Estimates, from a fitted model

Columns: ML-estimated volume per atom [Å^3]; ML-estimated total thermal conductivity [W/(m K)]; ML-estimated Young modulus [GPa]; ML-estimated enthalpy of formation from the elements [eV/atom]; ML-estimated Debye temperature [K]
Sc<sub>2</sub>H<sub>6</sub>C<sub>5</sub>S<sub>11</sub>: 18.71 2.2 21 -0.39 240
EuZnAg<sub>2</sub>: 22.3 25 48 -0.26 170
Ir<sub>5</sub>O<sub>2</sub>: 12.68 27 290 -0.07 320
PrRh3P: 16.18 15 150 -0.93 280
PbC<sub>2</sub>Co<sub>10</sub>H<sub>3</sub>: 9.52 10 190 0.05 400
GdGeBO<sub>5</sub>: 11.22 3.5 180 -2.87 500
CaMn<sub>2</sub>SbO<sub>6</sub> (space group P4/mmm): 11.54 3.1 180 -2.25 500
Rb<sub>2</sub>CdBr<sub>4</sub>: 36.6 0.68 17 -1.67 130
Na<sub>1.97</sub>Ba<sub>0.03</sub>Cd: 30.9 27 15 -0.05 170
KEuGeSe<sub>4</sub>: 28.8 1.0 29 -1.21 160
Pr<sub>2</sub>Zr<sub>4</sub>Cr<sub>2</sub>S<sub>3</sub>F<sub>28</sub>: 15.56 1.3 59 -3.44 310
Hf<sub>3</sub>In: 21.7 15 150 -0.24 250
Mg<sub>2</sub>Zn<sub>2</sub>OCl<sub>6</sub> (space group Fd-3m): 20.3 1.2 45 -1.92 270
Tb5Ni9O5 (space group P4/n): 13.63 13 150 -1.52 330
Cl<sub>2</sub>O: 22.5 2.4 14 0.02 160
YTmAg3Sb3: 23.3 13 73 -0.60 210
Na<sub>2</sub>RePt<sub>2</sub>: 19.03 18 90 -0.20 200
C<sub>5</sub>H<sub>2</sub>Br<sub>2</sub>O (space group P-1): 15.04 2.0 14 -0.03 190
Na<sub>2</sub>WO<sub>3</sub>: 11.80 5.3 140 -2.07 420
tetragonal HoFe2Si2 (space group I4/mmm): 15.14 13 190 -0.61 420
CsRb<sub>2</sub>MoF<sub>6</sub>: 20.1 1.1 35 -2.92 220
Na<sub>2</sub>SnBi<sub>4</sub>O<sub>8</sub>: 15.94 1.0 73 -1.47 250
Sr6Sn5N: 31.8 0.9 56 -0.71 210
TcGa3O8: 12.01 4.2 130 -1.89 450